At the ML-r2SCAN+U level, OsCa3(AsO4)4 in Pm shows a bulk modulus B of 57 GPa.
At the ML-DFT (r2SCAN) level, Al2IrPt3 in Pmma, no. 51 shows a bulk modulus B of 245 GPa.
At the ML-DFT (r2SCAN) level, NaAlZrS4 in Pm shows a bulk modulus B of 33.7 GPa.
According to ML-DFT (r2SCAN), PdFe2Co2 in R-3m has a bulk modulus B of 188 GPa.
At the ML-DFT (r2SCAN) level, B8Sb3Si4Zn3 in P-1, no. 2 shows a bulk modulus B of 79 GPa.
According to ML-DFT (r2SCAN), ScSn3 in P63/mmc, no. 194 has a bulk modulus B of 62 GPa.
At the ML-DFT (r2SCAN) level, TlSr2NiO6 in P-1 shows a bulk modulus B of 122 GPa.
According to ML-DFT (r2SCAN), Li8S5Se2Si in C2/c, no. 15 has a bulk modulus B of 33.1 GPa.
At the ML-DFT (r2SCAN) level, Ba2Ag3Al2 in Cmcm shows a bulk modulus B of 42.3 GPa.
At the ML-r2SCAN+U level, CaYV2Se4O3 in Cc shows a bulk modulus B of 53 GPa.
According to ML-DFT (r2SCAN), CuGaN8Ni4Rh3Zr3 in Pm, no. 6 has a bulk modulus B of 224 GPa.
At the ML-DFT (r2SCAN) level, Al38Ce6Ni5Pd5 in P-6m2, no. 187 shows a bulk modulus B of 103 GPa.
According to ML-DFT (r2SCAN), Hf4Mg3N13Ti7 in P21/m, no. 11 has a bulk modulus B of 245 GPa.
At the ML-DFT (r2SCAN) level, HfIn2Ni2Pd2Zr in P-4m2, no. 115 shows a bulk modulus B of 155 GPa.
At the ML-DFT (r2SCAN) level, AgGa3Sr4 in Pmm2, no. 25 shows a bulk modulus B of 30.4 GPa.
According to ML-r2SCAN+rVV10, Ga3N20NaO56 in P-1, no. 2 has a bulk modulus B of 16.2 GPa.
According to ML-r2SCAN+rVV10, I6K3Na2Rb in C2/m, no. 12 has a bulk modulus B of 14.1 GPa.
At the ML-DFT (LDA) level, NSb2Zr6 in C2/m, no. 12 shows a bulk modulus B of 143 GPa.
At the ML-DFT (r2SCAN) level, FeHfO3 in Cmm2, no. 35 shows a bulk modulus B of 183 GPa.
According to ML-DFT (r2SCAN), BeGa8S14Sr in P21, no. 4 has a bulk modulus B of 39.6 GPa.
According to ML-DFT (r2SCAN), CaPdSn in P-62m has a bulk modulus B of 74 GPa.
According to ML-DFT (r2SCAN), Co4GaMn15 in P4/mmm, no. 123 has a bulk modulus B of 103 GPa.
According to ML-DFT (r2SCAN), Al7CrRe8B36 in P6/mmm has a bulk modulus B of 258 GPa.
According to ML-DFT (r2SCAN), MoNb2Zn6 in P-3m1, no. 164 has a bulk modulus B of 148 GPa.
At the ML-DFT (r2SCAN) level, Zr2Ti36Al9Ge2Rh4 in C2/m shows a bulk modulus B of 129 GPa.
At the ML-r2SCAN+rVV10 level, Bi2In3 in C2/c, no. 15 shows a bulk modulus B of 40.6 GPa.
According to ML-DFT (PBEsol), Ac2BeO3 in Immm, no. 71 has a bulk modulus B of 127 GPa.
At the ML-r2SCAN+U level, Sr4Cu3O7 in Cmmm shows a bulk modulus B of 112 GPa.
At the ML-DFT (r2SCAN) level, LaMg9Pd3Sc11 in Cmmm, no. 65 shows a bulk modulus B of 55 GPa.
According to ML-DFT (PBEsol), Te2V4Zr in P42/mnm, no. 136 has a bulk modulus B of 145 GPa.
According to ML-DFT (r2SCAN), Rh4Ti8Si in Cmce has a bulk modulus B of 167 GPa.
According to ML-DFT (r2SCAN), Mg3O5Zr in Cmcm, no. 63 has a bulk modulus B of 156 GPa.